ML estimates for materials that may not exist (not calculations)

crystal  space group  system  method  remark  result
NiAl₂TiO₆  R3  -  ML-r²SCAN+U  -  bulk modulus 226 GPa
Be₆AlP₄  P3̄m1  -  ML-r2SCAN  -  energy of formation -0.18 eV per atom
LiRe₂Al  P4mm  -  ML-r2SCAN  -  shear modulus 119 GPa
Ba₅Cd₂Hg₃S₁₀  P2₁  -  ML-r²SCAN+rVV10  -  hole mass 2.48 m_e
a-HfSrWON (16.3 at.% Hf, 15.9 at.% Sr, 8.6 at.% W, 29.6 at.% O and 29.6 at.% N)  -  -  ML-r²SCAN+rVV10  a learned potential made the glass  density 7.06 g/cm³
EuZnIn₃  I4mm  -  ML-r²SCAN+rVV10  -  bulk modulus 53 GPa
GaAl₃N₄  Cm  Si_Al  ML-DD-RSH-CAM  further charges may be stable  transition level above valence band (+1/0) 5.69 eV
perovskite yttrium orthochromite  -  -  ML-r²SCAN+U and HSE06  -  electronic permittivity 4.61
IrNi₄In  F4̄3m  -  ML-r2SCAN  -  estimated band gap 0.00 eV
CuMgVMo₄  Cmcm  vanadium on the Mg site  ML-HSE06  further charges may be stable  transition level above valence band (+1/0) 0.54 eV
Al₀.₈Sr₀.₂O₁.₄/Si interface  -  -  ML-r²SCAN with hybrid band edges  a learned potential made the glass; this method failed a lab check  electron barrier 1.62 eV
Pt₂Ga₃ deposited on CdSe(0001̄)  -  -  ML-r2SCAN  -  interface energy 0.71 J/m²